Estimates, from a fitted model

Table. ML-estimated forbidden gap [eV].
SrLi<sub>2</sub>GeO<sub>4</sub> (Pmn2<sub>1</sub>, No. 31) = 5.7
Cu1.7Bi0.3O = 1.6
strontium zinc telluride (SrZn<sub>3</sub>Te<sub>4</sub>) (F-43m, No. 216) = 1.8
SbNF<sub>2</sub> = 4.0
Sb<sub>2</sub>IO<sub>2</sub>F = 2.6
BaCoSeF (P4/nmm, No. 129) = 1.3
Al<sub>0.26</sub>In<sub>0.74</sub>P<sub>0.88</sub>Sb<sub>0.12</sub> = 1.6
La<sub>2</sub>FeS<sub>6</sub>P = 1.5
silver bismuth selenide (AgBi<sub>3</sub>Se<sub>5</sub>) = 0.38
lithium beryllium phosphide (Li<sub>4</sub>BeP<sub>2</sub>) = 2.2
cobalt tantalum iridium germanide (Co<sub>0.08</sub>Ta<sub>0.92</sub>IrGe) = 1.3
Cu0.23Fe2.77O4 = 1.7
Pr<sub>7</sub>LaP<sub>2</sub>O<sub>17</sub> = 5.1
K<sub>2</sub>TiCu<sub>1.34</sub>Na<sub>0.66</sub>S<sub>4</sub> = 2.1
Ag<sub>6</sub>NClO<sub>5</sub> (F-43m, No. 216) = 2.1
Pna21 Cs8GeSe6 = 2.4